Machine-learning estimates, not calculations

B2 TiTc(110)/trigonal CaSb$_2$O$_6$(10$\bar{1}$1) junction by surrogate r²SCAN+rVV10 (remark: this method failed a lab check: work of separation) → work of separation (WoS) 3.12 J m-2
body-centered tetragonal In(001)/rhombohedral NaYS$_2$(0001) junction by surrogate r²SCAN+rVV10 (remark: this method failed a lab check: work of separation) → work of separation (WoS) 0.51 J m-2
cubic V$_3$Si(100)/eulytite-type Bi$_4$Ge$_3$O$_{12}$(100) junction by surrogate r²SCAN+rVV10 (remark: this method failed a lab check: work of separation) → work of separation (WoS) 2.58 J m-2
tetragonal Mo$_5$Ge$_3$(110)/rock-salt NdSb(100) junction by surrogate r²SCAN+rVV10 → work of separation (WoS) 1.94 J m-2